CsO8Re2Tl (space group No. 164) | ML-r2SCAN+rVV10 | conduction-band effective mass 3.1 m₀
W5Si3(101) covered by Ru(0001) | ML-r2SCAN+rVV10 (remark: this method failed a lab check) | interface separation energy 4.98 J/m2
Sc6WS12 (space group R-3), (0001) surface | an ML model of the study of adsorption in HSE06+D4 (starting from r2SCAN's structures) | E_ads of CO (HSE06+D4) -0.57 eV
Sb(0001) on YF3(010) (β-YF3 structure) | ML-r2SCAN+rVV10 (remark: this method failed a lab check) | interface separation energy 0.21 J/m2
Ru3Re gate on a-Al2O3 | ML-r²SCAN (remark: a learned potential made the glass; this method failed a lab check) | eWF 4.45 eV
FeN2Ti2 (space group No. 139) | ML-r²SCAN | bulk modulus B0 239 GPa
TbTe2 (space group No. 129), (112) face | ML-r2SCAN+rVV10 | vacuum work function 4.54 eV
I6K2Np (space group No. 148), (2-1-13) face, from the bulk band edges | ML-r2SCAN+rVV10 | ionization potential (IP) 6.37 eV